Rough figures, taken from calculations and perturbed at random

With approximate HSE, we obtain for the (Ga_Si–Ga_Si) defect complex in alpha-quartz silicon(IV) oxide (remark: the host may rearrange around Ga_Si–Ga_Si(+1)) an E_bind for Ga_Si^{×} + Ga_Si^{•} -> (Ga_Si–Ga_Si)^{•} (energy released on pairing) of 0.91 eV.
With approximate HSE, we obtain for Si on Hf's site next to Zr on Hf's site in monoclinic HfO2 (space group P21/c) an E_bind for Si_Hf^{•} + Zr_Hf^{×} -> (Si_Hf–Zr_Hf)^{•} (energy released on pairing) of 0.47 eV.
Calculations on B migration by the interstitial mechanism in ZrO2 (space group P21/c) (monoclinic, charge +3) with approximate HSE yield a migration energy barrier along the [0 0 1] direction of 1.06 eV.
Calculations on the (P_Si–N_i) defect complex in 4H-carborundum with approximate HSE (remark: N_i can rearrange into a lower defect) yield an E_bind for P_Si^{•} + N_i′ -> (P_Si–N_i)^{×} (energy released on pairing) of 1.13 eV.
With approximate r²SCAN, we obtain for P interstitial migration in rutile tin(IV) oxide (+5 charge state) (remark: r2SCAN's barrier changed by +0.60 eV from the smaller supercell to the larger, so it may not be converged in the cell's size) a migration energy barrier along the [0 0 1] direction of 0.81 eV.
Calculations on N interstitial migration in anatase titanium(IV) oxide (+3 charge state) with approximate r²SCAN yield a 3D migration energy barrier Em of 0.92 eV.
With approximate r²SCAN, we obtain for Ti interstitial migration in wurtzite gallium mononitride (+2 charge state, unpaired electrons: 2) (remark: If the spin changes on the way, to 0 unpaired electrons, the barrier in r2SCAN could be as low as 1.26 eV; If the spin changes on the way, to 0 unpaired electrons, the barrier in HSE06 could be as low as 1.52 eV) a migration barrier within the (0 0 1) plane of 2.27 eV.
With approximate HSE, we obtain for the (V_Ge–V_Si) defect complex in zinc-blende Si0.5Ge0.5 (space group F-43m, #216) (an ordered alloy) (remark: v_Ge–v_Si can rearrange into a lower defect; v_Ge(-3) can rearrange into a lower defect) an E_bind for n-type limit, EF = Ec (energy released on pairing) of 1.14 eV.
Calculations on the point defect N_O in α-quartz germanium oxide (space group P3_121, #152) with approximate HSE yield a transition level ε(0/+) measured from the VBM of 1.33 eV.
Calculations on the (Hf_Y–Hf_Y) defect complex in bixbyite yttrium(III) oxide with approximate HSE yield an E_bind for Hf_Y^{×} + Hf_Y^{•} -> (Hf_Y–Hf_Y)^{•} (energy released on pairing) of 0.18 eV.
Calculations on the (Y_Al–Zn_Al) defect complex in sapphire (aluminium oxide) with approximate HSE yield an E_bind for Y_Al^{•} + Zn_Al^{•} -> (Y_Al–Zn_Al)^{••} (energy released on pairing) of -0.29 eV.
With approximate HSE, we obtain for the (Ge_Al–Zr_Al) defect complex in wurtzite aluminium nitride an E_bind for Ge_Al′ + Zr_Al^{•} -> (Ge_Al–Zr_Al)^{×} (energy released on pairing) of 1.2 eV.
Calculations on the (Ge_Si–N_Si) defect complex in diamond cubic elemental silicon (space group Fd-3m, #227) with approximate HSE yield an E_bind for p-type limit, EF = Ev (energy released on pairing) of 0.04 eV.
Calculations on the (La_Hf–Y_Hf) defect complex in hafnon (hafnium(IV) silicate) with approximate HSE yield a transition level ε(-/0) measured down from the CBM of 6.63 eV.
Calculations on the point defect V_B in h-boron nitride (space group P6_3/mmc, #194) with approximate HSE (remark: v_B(-3) may not be converged; v_B can rearrange into a lower defect) yield a transition level ε(3-/2-) measured from the VBM of 5.07 eV.
With approximate HSE, we obtain for the (Li_Ga–Zr_Ga) defect complex in beta-gallia an E_bind for Fermi level at the host's own trapped hole's level (energy released on pairing) of -0.26 eV.